Sc7Cr4In2Ga3S24 (R-3) by ML-DFT (r2SCAN) → energy difference from the first conduction band to the next with the same spin 0.0 eV
Na2LaCeS4 (P2/m) by ML-r²SCAN+rVV10 → energy difference from the first conduction band to the next with the same spin 0.0 eV
C11H10BrCoN3O2 (P-1) by ML-r²SCAN+rVV10 → energy difference from the first conduction band to the next with the same spin 0.0 eV
MnIn3GaF10 (P21) by ML-r²SCAN+U → energy difference from the first conduction band to the next with the same spin 0.5 eV
LaNiNpO6 (P-31c) by ML-r²SCAN+U → energy difference from the first conduction band to the next with the same spin 0.0 eV
Cs6RuAuO6 (Cmcm) by ML-DFT (r2SCAN) → energy difference from the first conduction band to the next with the same spin 0.0 eV
C7H9CoPO7 (P-1) by ML-r²SCAN+U+rVV10 → energy difference from the first conduction band to the next with the same spin 0.1 eV
BaRuSeO6 (P312) by ML-DFT (r2SCAN) → energy difference from the first conduction band to the next with the same spin 0.1 eV
Cs2NaMoCl6 (Fm-3m) by ML-r²SCAN+U → energy difference from the first conduction band to the next with the same spin 0.2 eV
Na2Ni2TeO6 (P1) by ML-r²SCAN+U → energy difference from the first conduction band to the next with the same spin 1.2 eV
La2Pm4PaMoO14 (P-1) by ML-DFT (r2SCAN) → energy difference from the first conduction band to the next with the same spin 0.1 eV
YPaV2O8 (P21) by ML-DFT (r2SCAN) → energy difference from the first conduction band to the next with the same spin 0.0 eV
Ra3ZnIrO6 (C2/m) by ML-DFT (r2SCAN) → energy difference from the first conduction band to the next with the same spin 0.6 eV
Cs4SbCe3S8 (R-3m) by ML-r²SCAN+rVV10 → energy difference from the first conduction band to the next with the same spin 0.0 eV
AmIrH9 (P63/mmc) by ML-DFT (r2SCAN) → energy difference from the first conduction band to the next with the same spin 0.4 eV
BiCrF6 (R-3) by ML-r²SCAN+U → energy difference from the first conduction band to the next with the same spin 0.3 eV
Gd2CrGa2Co3O16 (P1) by ML-r²SCAN+U → energy difference from the first conduction band to the next with the same spin 0.1 eV
BrMoF6 (P-1) by ML-r²SCAN+U → energy difference from the first conduction band to the next with the same spin 0.2 eV
GdYO2Te (I4mm) by ML-DFT (r2SCAN) → energy difference from the first conduction band to the next with the same spin 0.1 eV
ZnCuAsO6 (P42nm) by ML-r²SCAN+U → energy difference from the first conduction band to the next with the same spin 0.0 eV
Rb3Tl3MnCl8 (R-3m) by ML-r²SCAN+U+rVV10 → energy difference from the first conduction band to the next with the same spin 0.2 eV
CaFe2Se3 (Pm) by ML-r²SCAN+rVV10 → energy difference from the first conduction band to the next with the same spin 0.0 eV
AgV4Se8O24Cl (I4) by ML-r²SCAN+U → energy difference from the first conduction band to the next with the same spin 0.0 eV
Mn2GeF8 (C2/m) by ML-r²SCAN+U → energy difference from the first conduction band to the next with the same spin 1.6 eV
Ca2CeO4 (Pbam) by ML-DFT (r2SCAN) → energy difference from the first conduction band to the next with the same spin 0.0 eV
Ca2NdCu2IrO9 (Pca21) by ML-r²SCAN+U → energy difference from the first conduction band to the next with the same spin 0.0 eV
Mg2IrTcO6 (P-1) by ML-DFT (r2SCAN) → energy difference from the first conduction band to the next with the same spin 0.2 eV
CaCrTeO6 (C2/c) by ML-DFT (r2SCAN) → energy difference from the first conduction band to the next with the same spin 0.0 eV
Ag2CaMnF6 (P21/c) by ML-r²SCAN+U → energy difference from the first conduction band to the next with the same spin 2.0 eV
RbCoMgCl6 (P312) by ML-r²SCAN+U+rVV10 → energy difference from the first conduction band to the next with the same spin 0.0 eV
FeGeS3 (C2/c) by ML-r²SCAN+U → energy difference from the first conduction band to the next with the same spin 0.0 eV
GdTeI (Pmmn) by ML-r²SCAN+rVV10 → energy difference from the first conduction band to the next with the same spin 0.0 eV